These calculated values have been blurred a little, so none is exact.

Entry for tin sitting on gallium or indium sites where the In₀.₅Ga₀.₅P layer meets the underlying GaAs(001) (incorporated dose: 1.56x10^14 at/cm2): approximate r²SCAN segregation energy (from the interior of In0.5Ga0.5P) = -0.13 eV.
The approximate r²SCAN result for the segregation energy (from the interior of Al0.25Ga0.75As) of Bi replacing As at the interface between Al₀.₂₅Ga₀.₇₅As and the GaAs(001) substrate (incorporated dose: 1.56x10^14 at/cm2) is about -0.2 eV.
We consider Si in place of Al or Ga at the interface of Al0.25Ga0.75N on GaN(0001) (0.95×10¹⁴ per cm²), for which the approximate r²SCAN segregation energy (from the interior of GaN) is about 0.06 eV.
With the approximate r²SCAN functional, the segregation energy (from the interior of GaAs) for In₀.₂₅Ga₀.₇₅As on GaAs(001) with Cu incorporated interstitially at the interface (incorporated dose: 1.56x10^14 at/cm2) works out to -0.08 eV.
For Li in an interfacial interstitial site of the Ge-on-Si₀.₂₅Ge₀.₇₅(001) heterostructure (incorporated dose: 0.79x10^14 at/cm2) (remark: the alloy is an ordered stand-in), approximate r²SCAN gives the segregation energy (from the interior of Si0.25Ge0.75) as about 0.00 eV.
The approximate r²SCAN data give the segregation energy (from the interior of Ge) for Bi_Ge or Bi_Si at the Si₀.₅Ge₀.₅/Ge(001) heterointerface (incorporated dose: 1.55x10^14 at/cm2) (remark: the alloy is an ordered stand-in) as about -0.1 eV.
The approximate r²SCAN prediction for the segregation energy (from the interior of GaAs) of cadmium sitting on aluminum or gallium sites where the Al₀.₂₅Ga₀.₇₅As layer meets the underlying GaAs(001) (incorporated dose: 0.78x10^14 at/cm2) is about -0.02 eV.
Modelling magnesium sitting on gallium or indium sites where the In₀.₂₅Ga₀.₇₅As layer meets the underlying GaAs(001) (incorporated dose: 1.56x10^14 at/cm2) with approximate r²SCAN, one finds that the segregation energy (from the interior of GaAs) is -0.2 eV.
